Estimated by a model fitted to DFT

* Al2O3 [R-3c], interstitially diffusing Re carrying total charge +1, corundum: ML-HSE06 migration energy 3.3 eV
* Hf0.5Zr0.5O2 in hafnia's polar orthorhombic form, with Hf and Zr in alternate (001) planes, substitutional Ag on the Zr site paired with the Al-on-Zr substitution at nearest-neighbour distance: ML-HSE06 defect-pair binding energy for Ag_Zr(-1) + Al_Zr(0) → Ag_Zr–Al_Zr(-1) 1.19 eV
* cuprite Cu2O, complex of substitutional Na on the Cu site and the S_O substitutional defect at nearest-neighbour separation: ML-estimated HSE06 (remark: shallow levels aren't counted) transition level for +1/0 relative to the VBM 0.32 eV
* cubic GaSb, S_Sb-N_i pair: ML-predicted HSE06 complex binding energy with E_F at the valence band's top 0.6 eV
* anatase TiO2, W_Ti substitutional defect as a nearest neighbour of the Li interstitial: surrogate HSE06 binding energy with pair and constituents neutral 0.02 eV
* 4H-SiC, Ag substituting for C and the As-on-C substitution on neighbouring sites: surrogate HSE06 energy released by the reaction Ag_C(-2) + As_C(+1) → Ag_C–As_C(-1) 0.79 eV
* litharge-type SnO, Te on O's site next to a vacancy of O: surrogate HSE06 binding energy in the neutral charge state 0.6 eV
* ZrO2, mobile interstitial Sb in the -1 charge state, tetragonal: ML-predicted HSE06 activation energy for migration 1.04 eV
* hafnon (HfSiO4), Zn at a site normally held by Si and Sn occupying one Si site side by side: surrogate HSE06 binding energy for Sn_Si(0) + Zn_Si(-2) → Sn_Si–Zn_Si(-2) 0.02 eV
* zinc-blende ZnS, first-neighbour pair formed by the Be-on-Zn substitution and the V_S defect: ML-HSE06 complex binding energy with E_F at the valence band's top 0.34 eV
* wurtzite ZnO, vacancy on the Zn sublattice in the first coordination shell of a single Cr interstitial: surrogate HSE06 fixed-charge binding energy (q = +1) 4.41 eV
* bulk 2H-WS2, single B atom replacing W paired with a single Hf atom replacing W at nearest-neighbour distance: ML-predicted HSE06 binding energy for E_F pinned at the valence band's top 0.57 eV
* α-quartz SiO2, Fe on Si's site next to Mg on Si's site: ML-predicted HSE06 energy released by the reaction Fe_Si(0) + Mg_Si(-1) → Fe_Si–Mg_Si(-1) 1.42 eV
* bixbyite In2O3, As on O's site next to interstitial F: ML-estimated HSE06 (remark: shallow levels aren't counted) E_C − ε(+4/+2) 1.19 eV
* alpha-GaN, complex of a single In atom replacing Ga and a vacancy on the N sublattice at nearest-neighbour separation: ML-predicted HSE06 pair binding energy (In_Ga(0) + v_N(-1) → In_Ga–v_N(-1)) 0.75 eV
* diamond-cubic Ge [Fd-3m], iron atom at an interstitial site beside oxygen at a germanium site: estimated HSE06 binding energy with the Fermi level at the conduction band's bottom 1.35 eV
* β-Si3N4, 1NN complex of one Cr atom in an interstitial position with the N vacancy: estimated HSE06 charge-conserving binding energy for v_N(-1) + Cr_i(+1) → v_N–Cr_i(0) 3.62 eV
* SiGe [F-43m], interstitial Al diffusion, ordered zinc-blende, charge +3: ML-r2SCAN migration barrier 1.2 eV
* ceria (CeO2) [Fm-3m], Ge on the Ce sublattice as a nearest neighbour of the Fe_Ce substitutional defect: ML-estimated HSE06 binding energy (positive if they attract) (Fe_Ce(+1) + Ge_Ce(0) → Fe_Ce–Ge_Ce(+1)) 0.33 eV
* sinoite (Si2N2O), substitutional Ni on the Si site with a single F atom replacing N as its nearest neighbour: ML-predicted HSE06 (remark: shallow levels aren't counted) -1/-2 charge-state transition energy above the VBM 4.35 eV
* zinc-blende GaP, La on the Ga site paired with a Ga vacancy with charge -3: estimated HSE06 kinetic barrier to long-range diffusion 2.5 eV
* β-Ga2O3, Ta on Ga's site next to Y on Ga's site: surrogate HSE06 fixed-charge binding energy (q = 0) 0.15 eV
* bixbyite Y2O3, C_O-V_Y pair: ML-predicted HSE06 reaction energy gain for C_O(+2) + v_Y(-3) → C_O–v_Y(-1) 3.78 eV
* 2H-AlN, interstitial C atom and an extra H atom between lattice sites side by side: ML-predicted HSE06 (remark: shallow levels aren't counted) thermodynamic charge transition level (+3/+1) from the valence band 1 eV